## Rb2W3O9(TiO3) [P31c], at 300 K
ML-r2SCAN results
wavenumber below which vibrational modes carry 90% of the heat current: 435 cm⁻¹